Learned estimates of DFT results for real and hypothetical materials (not calculations).

Compound  Symmetry  Functional  Remark  Result
a-Ge₁₄Si₆As₁₇Se₃₈S₂₅  -  an ML model of a learned potential  -  density 3.37 g/cm³
ordered Cu₂Ge₀.₂₅Si₀.₇₅O₄  No. 21  ML-r2SCAN+U  -  electron effective mass 10.0 electron masses
AlGaN₂(0001) with an YRh₅ overlayer  -  ML-r2SCAN with HSE06 band edges  this method failed a lab check  electron barrier 1.97 eV
La₂FeZn₃Ti₄  No. 115  ML-r²SCAN  -  plasma frequency 2.13 eV
NiSnTe₃  No. 2  ML-HSE  -  estimated band gap 0.00 eV
c-BN(110) with a Hf₃Rh₅ overlayer  -  ML-r2SCAN with HSE06 band edges  this method failed a lab check  electron barrier 2.85 eV
PrPtGa  No. 62  ML-r²SCAN  -  phonon-limited resistivity at 300 K 62 μΩ cm
junction between PbZrₓSn₁₋ₓO₃ (x = 0.75) and PbTiO₃ grown on BaGeO₃(001)  -  an ML model of a dielectric-dependent hybrid + SOC  this method failed a lab check  electron barrier from the first layer into the second -0.42 eV